ScNa₂CsCl₆ (C2); ML-r²SCAN + spin-orbit coupling; band gap E_g including spin-orbit coupling (r2SCAN): 4.64 eV